RbTlMoS4 [P21/m] was studied in ML-r²SCAN with spin–orbit coupling, where its r2SCAN gap with the coupling equals 1.8 eV.
Within ML-r²SCAN with spin–orbit coupling, In2Cu2ZrS4 [C2/m] is found to have a r2SCAN gap with the coupling of 0.3 eV.
Within ML-r²SCAN with spin–orbit coupling, Sr2Cu2TeSCl2 [P4mm] is found to have a r2SCAN gap with the coupling of 1.5 eV.
Within ML-r²SCAN with spin–orbit coupling, MgZnBeS3 [P21] is found to have a r2SCAN gap with the coupling of 4.0 eV.
ScAgSeS [Pmm2] was studied in ML-r²SCAN with spin–orbit coupling, where its r2SCAN gap with the coupling equals 0.9 eV.
FrTl3Cl4 [C2/c] was studied in ML-r²SCAN with spin–orbit coupling, where its r2SCAN gap with the coupling equals 3.2 eV.
Within ML-r²SCAN with spin–orbit coupling, ordered Cs0.4Li0.6Br [C2/m] is found to have a r2SCAN gap with the coupling of 5.1 eV.
Ba6Y2Ga4O15 [C2] was studied in ML-r²SCAN with spin–orbit coupling, where its r2SCAN gap with the coupling equals 4.3 eV.
Ba8As3SbBr4 [R-3m] was studied in ML-r²SCAN with spin–orbit coupling, where its r2SCAN gap with the coupling equals 1.2 eV.
Within ML-r²SCAN with spin–orbit coupling, RbGaI3 [P21/c] is found to have a r2SCAN gap with the coupling of 2.9 eV.
Within ML-r²SCAN with spin–orbit coupling, InSH [P21/c] is found to have a r2SCAN gap with the coupling of 2.1 eV.
Within ML-r²SCAN with spin–orbit coupling, Cu2AgB4AuO8 [P-1] is found to have a r2SCAN gap with the coupling of 1.2 eV.
C16H14Ti2S [P21/m] was studied in ML-r²SCAN with spin–orbit coupling, where its r2SCAN gap with the coupling equals 1.9 eV.
Within ML-r²SCAN with spin–orbit coupling, N6H5BLi2O2 [P21/c] is found to have a r2SCAN gap with the coupling of 4.5 eV.
Within ML-r²SCAN with spin–orbit coupling, Ge8H12FPO4S [P-1] is found to have a r2SCAN gap with the coupling of 3.1 eV.
Within ML-r²SCAN with spin–orbit coupling, Bi2ZrO5 [Cmc21] is found to have a r2SCAN gap with the coupling of 2.6 eV.
BeSi4Te [P3m1] was studied in ML-r²SCAN with spin–orbit coupling, where its r2SCAN gap with the coupling equals 0.5 eV.
NaZn3MoCl8 [R3m] was studied in ML-r²SCAN with spin–orbit coupling, where its r2SCAN gap with the coupling equals 2.8 eV.
Na4P2Se6 [P-1] was studied in ML-r²SCAN with spin–orbit coupling, where its r2SCAN gap with the coupling equals 2.3 eV.
Within ML-r²SCAN with spin–orbit coupling, LaTaPt2Sn2 [Pmn21] is found to have a r2SCAN gap with the coupling of 0.7 eV.
CsKTlCl3 [P21/m] was studied in ML-r²SCAN with spin–orbit coupling, where its r2SCAN gap with the coupling equals 3.6 eV.
Within ML-r²SCAN with spin–orbit coupling, Fr2RbBrO [P3m1] is found to have a r2SCAN gap with the coupling of 1.4 eV.
La4Ho3Sb6Au5 [P212121] was studied in ML-r²SCAN with spin–orbit coupling (remark: 4f levels left out), where its r2SCAN gap with the coupling equals 0.2 eV.
C11H11BaF3O8 [P-1] was studied in ML-r²SCAN with spin–orbit coupling, where its r2SCAN gap with the coupling equals 4.6 eV.
Within ML-r²SCAN with spin–orbit coupling, ordered GeTe0.25Se0.75 [R3m] is found to have a r2SCAN gap with the coupling of 0.1 eV.
GdAgP4O12 [P21/c] was studied in ML-r²SCAN with spin–orbit coupling, where its r2SCAN gap with the coupling equals 4.0 eV.
Within ML-r²SCAN with spin–orbit coupling, C4H8F2O6Sr2S2 [C2/c] is found to have a r2SCAN gap with the coupling of 5.8 eV.
Ba2Zn2TiN4 [P42/mcm] was studied in ML-r²SCAN with spin–orbit coupling, where its r2SCAN gap with the coupling equals 1.3 eV.
Within ML-r²SCAN with spin–orbit coupling, C16H10HgN4S4 [C2] is found to have a r2SCAN gap with the coupling of 2.8 eV.
Cs2CuF3 [P63/mmc] was studied in ML-r²SCAN with spin–orbit coupling, where its r2SCAN gap with the coupling equals 2.6 eV.
Within ML-r²SCAN with spin–orbit coupling, KScSiB4 [P21] is found to have a r2SCAN gap with the coupling of 0.5 eV.
Within ML-r²SCAN with spin–orbit coupling, Fr3BaY3SnS15 [R-3m] is found to have a r2SCAN gap with the coupling of 1.4 eV.